According to ML-DFT (r2SCAN), RbMg₂IO₆ (space group Pnnm) has a me* of 0.58 m_e.
At the ML-DFT (r2SCAN) level, HfPtGe (space group F-43m) shows a me* of 0.68 m_e.
At the ML-HSE06 with spin-orbit coupling where it matters, over all directions level, YInSe₃ (space group Cmc2₁) (carriers: electrons) shows a me* of 0.42 m_e.
At the ML-r2SCAN+rVV10 level, C6H4Br8N2Sb4 (space group P21/c) shows a me* of 1.91 m_e.
According to ML-r2SCAN+rVV10, Na2CaCdSb2 (space group Pmc21) has a me* of 0.173 m_e.
At the ML-DFT (r2SCAN) level, SrTaSbO6 (space group P21) shows a me* of 0.83 m_e.
At the ML-r2SCAN+rVV10 level, HfGe₂B₂S₂O₁₅ (space group Pbcm) shows a me* of 0.78 m_e.
According to ML-r2SCAN+U, K2CoF4 (space group I4/mmm) has a me* of 16.5 m_e.
At the ML-DFT (r2SCAN) level, SnSiO₃ (space group Pm3̄m) shows a me* of 0.34 m_e.
At the ML-r2SCAN+rVV10 level, C₁₅H₈Cl₅NO (space group P1̄) shows a me* of 6.1 m_e.
According to ML-r2SCAN+U, MnPtTiO₆ (space group P3̄1c) has a me* of 1.48 m_e.
At the ML-DFT (r2SCAN) level, CaZr(AsO₄)₂ (space group C2/m) shows a me* of 1.03 m_e.
At the ML-r2SCAN+rVV10 level, MgBe₇Hg₂Te₈Se₂ (space group P1̄) shows a me* of 0.48 m_e.
At the ML-r2SCAN+rVV10 level, BaLaCuSe₃ (space group Cmcm) shows a me* of 0.65 m_e.
At the ML-r2SCAN+U level, ScCrIn₂F₁₀ (space group C2/c) shows a me* of 1.56 m_e.
According to ML-DFT (r2SCAN), KAu(AsO₄)F (space group Pna2₁) has a me* of 3.3 m_e.
At the ML-DFT (r2SCAN) level, Zr₃Si₂O₈ (space group Cmcm) shows a me* of 1.69 m_e.
At the ML-DFT (r2SCAN) level, ScHS (space group P6₃/mmc) shows a me* of 0.59 m_e.
According to ML-DFT (r2SCAN), KTl₃Cr₂O₈ (space group P3̄m1) has a me* of 2.25 m_e.
At the ML-r2SCAN+rVV10 level, Tl₂AuBr₄ (space group P4/mmm) shows a me* of 2.69 m_e.
At the ML-DFT (r2SCAN) level, La₂O₂Se (space group P6₃/mmc) shows a me* of 0.85 m_e.
At the ML-r2SCAN+rVV10 level, FrLuSCl₈ (space group P2₁) shows a me* of 7.0 m_e.
At the ML-r2SCAN+U level, Y₂CoIrO₆ (space group P1̄) shows a me* of 5.5 m_e.
At the ML-DFT (r2SCAN) level, Ca₃SnF₂ (space group Cmcm) shows a me* of 0.52 m_e.
According to ML-r2SCAN+rVV10, C₅H₃ClLiN₂O₂ (space group Pbcm) has a me* of 4.5 m_e.
At the ML-DFT (r2SCAN) level, MnCuSiAgS₄ (space group P1̄) shows a me* of 0.90 m_e.
According to ML-r2SCAN+rVV10, C₁₀H₁₂CoNbO₇Se (space group P1̄) has a me* of 12.1 m_e.
At the ML-r2SCAN+rVV10 level, CsK₂RbZn₄Cl₁₂ (space group P1̄) shows a me* of 0.47 m_e.
At the ML-r2SCAN+rVV10 level, BaGdY₂Br₃O₁₃ (space group P2₁/c) shows a me* of 5.3 m_e.
According to ML-DFT (r2SCAN), KGdO₂ (space group R3̄m) has a me* of 0.85 m_e.
At the ML-r2SCAN+rVV10 level, C₁₇H₈Br₂F₄O₂ (space group P1̄) shows a me* of 6.5 m_e.
At the ML-DFT (r2SCAN) level, RbCl₂F₇ (space group Pm) shows a me* of 3.6 m_e.